Read every value below as a machine-learned estimate of what the stated method would give, not as a calculation or measurement. Some random noise has been added.

In this work, the trap binding energy (last interstitial only, all species neutral, positive if trapped) for Ge (Fd-3m) containing one Ni atom in an interstitial position attached to a monovacancy with four S substituted in its first shell at the ML-HSE06 level is 1.5 eV.
For a system consisting of the nearest-neighbour configuration of a single Mo atom replacing Si and a single Ge atom replacing Si in Si, the ML-HSE06 neutral-pair binding energy is 0.1 eV.
In the ML-HSE06 description of Sb substituting for Ge directly beside a vacant Ge site in SiGe (F-43m), the binding energy (neutral pair relative to its separate neutral parts, positive if bound) is 1.8 eV.
Property: pair binding energy; system: the 1NN complex of Al on the Si sublattice with one C atom in an interstitial position in SiGe, ordered as zinc blende (the real alloy is random) (remark: all defects neutral); ML-HSE06 value: 1.2 eV.
The ML-HSE06 functional places the neutral binding energy (referenced to the two isolated neutral defects, positive if pairing is favoured) for the nearest-neighbour configuration of Ca on a host lattice site and N on a host lattice site in silicon at about 3.1 eV.
Modelling a vacant site bordered by two C and two P in substitutional positions in Ge with ML-HSE06, one finds that the total neutral-cluster binding energy is 3.3 eV.
In this work, the binding energy (separated minus paired, all defects neutral) for Pt substituting for Si as a nearest neighbour of the Al_i defect in SiGe, ordered as zinc blende (the real alloy is random) at the ML-HSE06 level is about 2.5 eV.
Applied to interstitial Mn directly beside Ru at an interstitial site in SiGe, ML-HSE06 gives the pair binding strength (energy by which the neutral pair lies below its separate neutral constituents) as 1.3 eV.
For a system consisting of the complex formed when a single Pt interstitial joins the dopant-decorated vacancy AsV in silicon (remark: all defects neutral), the ML-HSE06 stepwise interstitial binding energy is 4.56 eV.
Based on ML-HSE06, the neutral binding energy (referenced to the two isolated neutral defects, positive if pairing is favoured) for a single Fe interstitial and Ni at a site normally held by Si side by side in Si (Fd-3m) is estimated at 1.8 eV.
Based on ML-HSE06, the pair dissociation energy (energy needed to split the neutral pair into isolated neutral defects) for the Ca_Si substitutional defect directly beside Be substituting for Si in SiGe (F-43m) is estimated at about 0.68 eV.
Method: ML-HSE06; property: neutral binding energy (referenced to the two isolated neutral defects, positive if pairing is favoured); structure: a pair of adjacent defects in Ge comprising the Ti-on-Ge substitution and a substitutional Li atom; value: about 2.0 eV.
